ML estimates for real and hypothetical materials (not calculations)

- 1L ZrSe2/Ir(110): ML-r2SCAN+rVV10 unrelaxed separation energy per unit area 1.85 J m⁻²
- C10H10CuN6O6 (P-1): ML-HSE06 ion-clamped dielectric constant 2.88
- Y7LuTe4N4 (P4/nmm), (001) surface: ML-PBEsol work function Φ 3.61 eV
- lanthanum diarsenide (P21/c), Ni incorporated on the As sublattice: ML-HSE06 (remark: further charges may be stable) trap level Et − Ev (0/−) 0.15 eV
- ordered GaAs0.8P0.2 (P21), (001) surface plane: ML-r2SCAN+rVV10 surface formation energy 0.93 J m⁻²
- WRe3Ru2C9 (tungsten rhenium ruthenium carbide) (P63mc): ML-r²SCAN shear modulus 247 GPa
- AlSb(110) contacted by AuAl2: ML-r²SCAN energy per unit interface area 0.84 J m⁻²
- half-Heusler ZrRuTe: ML-r²SCAN electron band mass 0.48 m_0
- tungsten lead hafnium oxynitride glass (Pb/(W+Pb+Hf) = 0.33, Hf/(W+Pb+Hf) = 0.24, N/(N+O) = 0.1): ML-r2SCAN with HSE06's shift (remark: a learned potential made the glass; this method failed a lab check) predicted Eg (Tauc) 3.65 eV
- Sr3Zn6Si3NiRh4 (P1): ML-r²SCAN predicted bandgap energy 0.00 eV
- Fe5GaSi2 (I4/mmm): ML-r2SCAN, quasi-harmonic to first order mean linear thermal expansion coefficient at 300 K from r2SCAN 11.2 ×10⁻⁶ K⁻¹
- BaCa5Ti2O11 (barium calcium titanium oxide) (P-1): ML-r²SCAN ion-clamped dielectric constant 3.82
- Ba2Sr3Sb2O2 (I4/mmm), (001) surface plane, from the bulk band edges: ML-HSE06 ionization energy 3.35 eV
- iron iodate (P63), (11-20) surface plane, from the bulk band edges: ML-HSE06 ionization energy 8.83 eV
- MgNb6O16 (magnesium niobium oxide) (P1), (100) surface plane: ML-r2SCAN+D4 ionization energy 7.32 eV
- RbHoSe2(10-14) [R-3m] with a PbS(110) [Fm-3m] overlayer: ML-r2SCAN+rVV10 with HSE06 band edges (remark: 4f levels left out) valence band offset of PbS with respect to RbHoSe2 0.57 eV
- Al0.5625Ga0.4375As0.9375P0.0625/GaAs, (001) orientation, at the in-plane lattice constant of InP: ML-HSE06 with spin–orbit coupling (remark: this method failed a lab check) valence band offset of Al0.5625Ga0.4375As0.9375P0.0625 with respect to GaAs -0.33 eV
- Ca0.77B0.17Zr0.06O1.15 glass: ML-r2SCAN+rVV10 (remark: a learned potential made the glass) elastic modulus (E) 72 GPa
- Ba2PbO3 (barium lead oxide) (P21/c), (100) surface plane: ML-r²SCAN ionization energy 4.16 eV
- Zn3TeS2 (Cc): ML-r2SCAN+rVV10 K0 69 GPa
- ordered HfPtSn0.5Si0.5 (Pm), P incorporated on the Si sublattice, in the growth that favours it most: ML-r2SCAN with HSE06 band edges (remark: further charges may be stable) defect formation enthalpy with the Fermi energy at midgap 0.83 eV
- zirconium monoxide (C2/m): ML-r2SCAN+U (remark: without LO-TO splitting) highest phonon wavenumber at q = 0 (without LO–TO splitting) 513 cm-1
- Cu2CoSiO4 (Pmn21), (120) surface plane: ML-r2SCAN+U surface formation energy 0.67 J m⁻²
- Rh(001)–polar orthorhombic hafnia-structured ZrO2(210) interface: ML-r2SCAN+rVV10 with HSE06 band edges electron Schottky barrier 2.47 eV
- silver(I) bromide (P63/mmc), (10-10) surface plane: ML-r²SCAN surface formation energy 0.11 J m⁻²
- KNb0.25Ta0.75O3/CaZrO3, (001) orientation, at the in-plane lattice constant of KTa0.75Nb0.25O3: an ML model of a dielectric-dependent hybrid with spin–orbit coupling (remark: this method failed a lab check) conduction band offset of CaZrO3 with respect to KTa0.75Nb0.25O3 2.40 eV
- film of AlZr on a-Al2O3, interfacial oxygen 2 nm⁻²: ML-r²SCAN (remark: a learned potential made the glass; this method failed a lab check) gate electrode EWF 3.74 eV
- C6H7ClO3 (Pnma): ML-r2SCAN+rVV10 heat of formation -0.40 eV per atom
- K4Gd2O5 (P21/m), (001) surface: ML-r2SCAN+rVV10 surface formation energy 0.49 J m⁻²
- Er-Zn-Ru compound Er3Zn7Ru4 (C2/m): ML-r²SCAN heat of formation -0.34 eV per atom
- RbLiMoO4 (P1), (120) surface: ML-r²SCAN surface formation energy 0.30 J m⁻²
- NaTmO2 (sodium thulium oxide) (R-3m), vacant Na site: ML-r2SCAN+rVV10 with HSE06 band edges (remark: further charges may be stable; 4f levels left out) trap level Et − Ev (0/−) 0.99 eV